Rough figures, taken from calculations and perturbed at random.

Result for Ti on Hf's site next to interstitial H in HfZrO4 (Pc, an ordered alloy), approximate HSE06 hybrid DFT level, E_bind (neutral pair from neutral constituents, positive = bound): about 2.8 eV.
This section concerns the complex formed by an Al-on-Ge substitution and a F-on-O substitution in α-quartz GeO2, whose E_bind (neutral pair from neutral constituents, positive = bound) in approximate HSE06 hybrid DFT is 4.71 eV.
Result for the complex formed by a N-on-O substitution and a Sr-on-Hf substitution in HfO2 (Pca2_1), approximate r2SCAN meta-GGA level, (2-/3-) thermodynamic transition level above the valence band edge: about 1.50 eV.
We consider diffusion of interstitial F in rhombohedral LaAlO3 (1- charge state), for which the approximate r2SCAN meta-GGA migration energy (Em) for three-dimensional transport is 0.6 eV.
Turning to the complex formed by a Cl-on-O substitution and a Sr-on-Zr substitution in monoclinic ZrO2, the approximate PBE0 (-/2-) thermodynamic transition level above the valence band edge amounts to 5.6 eV.
The predicted highest saddle-point energy for solute jumps for Ni migration by the vacancy mechanism in Ti (P63/mmc, hcp, on Ti's site, paired with a vacancy of Ti), using approximate r2SCAN meta-GGA, is 1.2 eV.
The value we adopt for the approximate r2SCAN meta-GGA (-/3-) thermodynamic transition level above the valence band edge of the complex formed by a C-on-S substitution and a N-on-S substitution in molybdenite (MoS2) (P6_3/mmc) (remark: C_S–N_S(-3) has its parts in two layers; at or just beyond a band edge in HSE06) is 1.06 eV.
Within approximate r2SCAN+rVV10 with HSE06 band edges, the conduction-band offset (NdAlO3 minus KHgF3) for R-3c NdAlO3(10-14) on Pm-3m KHgF3(110) (remark: 4f levels left out) comes to 4.19 eV.
According to approximate r2SCAN meta-GGA, the migration energy (Em) for three-dimensional transport for diffusion of interstitial Ge in zinc-blende ZnS (neutral charge state) equals about 0.6 eV.
Based on approximate PBE0, the E_bind (Y_{Zr}⁻ + H_{i}⁻ → (Y_{Zr}-H_{i})²⁻, positive = bound) for the complex formed by an Y-on-Zr substitution and H in an interstitial position in zircon (ZrSiO4) is estimated at -0.4 eV.
Approximate r2SCAN meta-GGA E_bind (Ga_{As}²⁻ + In_{Ga}⁰ → (Ga_{As}-In_{Ga})²⁻, positive = bound) for the complex formed by Ga on the As site and an In-on-Ga substitution in GaAs: about -0.47 eV.
In the case of the MoSe2/GeH vdW heterojunction, the conduction-band offset (MoSe2 minus GeH) from approximate r2SCAN+rVV10 with HSE06 band edges is about -0.6 eV.
Density functional theory with approximate HSE06 hybrid DFT puts the migration energy along [0 0 1] for O-vacancy-assisted migration of O-site S in α-quartz GeO2 (neutral charge state) (remark: The program warned of excitonic_instability at the lowest form or on the highest hop, so an electronic state may not be the lowest; At the highest saddle the closed shell isn't the lowest electronic state) at 3.9 eV.
Approximate HSE06 hybrid DFT | the complex formed by a N-on-O substitution and an O-site vacancy in cuprite (Cu2O) | E_bind (neutral pair from neutral constituents, positive = bound) | about -0.1 eV
Property: conduction-band offset (Ge3N4 minus InAs); system: the trigonal Ge3N4(10-10)/cubic InAs(110) interface; approximate r2SCAN+rVV10 with HSE06 band edges value: 2.23 eV.
